Estimates for ideal, clean interfaces

| formula | functional | remark | work of separation [J/m²] |
|---|---|---|---|
| hexagonal LaSeF(0001) covered by cubic RuAl(110) | ML-predicted r2SCAN+rVV10 | this method failed a lab check: work of separation | 1.02 |